# Machine-learning estimates (not first-principles results)

Task: estimate the ML-r2SCAN+rVV10 result for a CoAl(110)/WSi2(110) stack (remark: this method failed a lab check).
Answer: work of adhesion (capped at twice the metal surface energy) 4.16 J/m²

Task: estimate the ML-r2SCAN+rVV10 result for Cu3Au(111) on Ga-ended Ti2GaC(0001) (211 MAX structure) (remark: this method failed a lab check).
Answer: work of adhesion (capped at twice the metal surface energy) 2.89 J/m²

Q: What does ML-r2SCAN+rVV10 give for a K(110)/PbF2(110) stack (remark: this method failed a lab check)?
A: The work of adhesion (capped at twice the metal surface energy) is 0.244 J/m².

Q: What does ML-r2SCAN+rVV10 give for a Ce(001)/TiC(001) stack (remark: this method failed a lab check)?
A: The work of adhesion (capped at twice the metal surface energy) is 2.54 J/m².

Q: What does ML-r2SCAN+rVV10 give for a W(110)/rutile-type GeO2(100) stack (remark: this method failed a lab check)?
A: The work of adhesion (capped at twice the metal surface energy) is 2.55 J/m².

Q: What does ML-r2SCAN+rVV10 give for a Pb(111)/brookite-type TiO2(001) stack (remark: this method failed a lab check)?
A: The work of adhesion (capped at twice the metal surface energy) is 0.468 J/m².

Q: What does ML-r2SCAN+rVV10 give for a Cu(001)/TaB(111) stack (remark: this method failed a lab check)?
A: The work of adhesion (capped at twice the metal surface energy) is 3.86 J/m².

Q: What does ML-r2SCAN+rVV10 give for a Cu3Au(111)/ZrN(110) stack (remark: this method failed a lab check)?
A: The work of adhesion (capped at twice the metal surface energy) is 2.80 J/m².

Q: What does ML-r2SCAN+rVV10 give for Cu(111) on In2O3(01−12) (corundum structure) (remark: this method failed a lab check)?
A: The work of adhesion (capped at twice the metal surface energy) is 1.68 J/m².

Q: What does ML-r2SCAN+rVV10 give for a NiAl(110)/CdF2(111) stack (remark: this method failed a lab check)?
A: The work of adhesion (capped at twice the metal surface energy) is 0.90 J/m².

Q: What does ML-r2SCAN+rVV10 give for a CoAl(110)/ZnO(11−20) stack (remark: this method failed a lab check)?
A: The work of adhesion (capped at twice the metal surface energy) is 1.78 J/m².

Task: estimate the ML-r2SCAN+rVV10 result for Ni(111) on Co-ended CoSi(111) (FeSi structure) (remark: this method failed a lab check).
Answer: work of adhesion (capped at twice the metal surface energy) 3.84 J/m²

Q: What does ML-r2SCAN+rVV10 give for In(101) on WSi2(101) (molybdenum disilicide structure) (remark: this method failed a lab check)?
A: The work of adhesion (capped at twice the metal surface energy) is 1.02 J/m².

Task: estimate the ML-r2SCAN+rVV10 result for Cu(111) on Sr-ended SrZrO3(010) (orthorhombic perovskite structure) (remark: this method failed a lab check).
Answer: work of adhesion (capped at twice the metal surface energy) 0.93 J/m²

Q: What does ML-r2SCAN+rVV10 give for Zn(0001) on PbWO4(101) (scheelite structure) (remark: this method failed a lab check)?
A: The work of adhesion (capped at twice the metal surface energy) is 0.444 J/m².

Q: What does ML-r2SCAN+rVV10 give for an Os(0001)/Mg2SiO4(100) stack (remark: this method failed a lab check)?
A: The work of adhesion (capped at twice the metal surface energy) is 1.01 J/m².

Task: estimate the ML-r2SCAN+rVV10 result for a V(110)/Sc2Si2O7(111) stack (remark: this method failed a lab check).
Answer: work of adhesion (capped at twice the metal surface energy) 2.04 J/m²

Q: What does ML-r2SCAN+rVV10 give for a Cu3Au(111)/MoSi2(101) stack (remark: this method failed a lab check)?
A: The work of adhesion (capped at twice the metal surface energy) is 3.10 J/m².

Task: estimate the ML-r2SCAN+rVV10 result for an Ag(001)/Sc2O3(110) stack (remark: this method failed a lab check).
Answer: work of adhesion (capped at twice the metal surface energy) 0.85 J/m²

Task: estimate the ML-r2SCAN+rVV10 result for a Zn(0001)/Ti2N(111) stack (remark: this method failed a lab check).
Answer: work of adhesion (capped at twice the metal surface energy) 1.14 J/m²

Task: estimate the ML-r2SCAN+rVV10 result for a CuPd(110)/S-ended Ti2SC(0001) stack (remark: this method failed a lab check).
Answer: work of adhesion (capped at twice the metal surface energy) 2.05 J/m²

Q: What does ML-r2SCAN+rVV10 give for an In(101)/BP(110) stack (remark: this method failed a lab check)?
A: The work of adhesion (capped at twice the metal surface energy) is 0.99 J/m².

Task: estimate the ML-r2SCAN+rVV10 result for a Sr(111)/Li2CO3(001) stack (remark: this method failed a lab check).
Answer: work of adhesion (capped at twice the metal surface energy) 0.364 J/m²

Q: What does ML-r2SCAN+rVV10 give for a Be(0001)/polar orthorhombic hafnia-type ZrO2(100) stack (remark: this method failed a lab check)?
A: The work of adhesion (capped at twice the metal surface energy) is 1.22 J/m².

Q: What does ML-r2SCAN+rVV10 give for an Ag(001)/La2SiO5(−101) stack (remark: this method failed a lab check)?
A: The work of adhesion (capped at twice the metal surface energy) is 0.73 J/m².

Q: What does ML-r2SCAN+rVV10 give for a Sr(111)/CdF2(110) stack (remark: this method failed a lab check)?
A: The work of adhesion (capped at twice the metal surface energy) is 0.99 J/m².

Task: estimate the ML-r2SCAN+rVV10 result for CuAu(101) on TiSi-ended Ti5Si3(10−11) (Mn5Si3 structure) (remark: this method failed a lab check).
Answer: work of adhesion (capped at twice the metal surface energy) 2.83 J/m²

Q: What does ML-r2SCAN+rVV10 give for Rh(001) on LaScO3(010) (orthorhombic perovskite structure) (remark: this method failed a lab check)?
A: The work of adhesion (capped at twice the metal surface energy) is 1.79 J/m².

Task: estimate the ML-r2SCAN+rVV10 result for a CuZn(110)/TaC(110) stack (remark: this method failed a lab check).
Answer: work of adhesion (capped at twice the metal surface energy) 3.31 J/m²

Task: estimate the ML-r2SCAN+rVV10 result for a Cu(001)/Li3PO4(010) stack (remark: this method failed a lab check).
Answer: work of adhesion (capped at twice the metal surface energy) 0.58 J/m²

Task: estimate the ML-r2SCAN+rVV10 result for La(001) on N-ended TaN(11−21) (ε-TaN structure) (remark: this method failed a lab check).
Answer: work of adhesion (capped at twice the metal surface energy) 1.63 J/m²

Task: estimate the ML-r2SCAN+rVV10 result for a CuAu(101)/graphite-type C(0001) stack (remark: this method failed a lab check).
Answer: work of adhesion (capped at twice the metal surface energy) 0.468 J/m²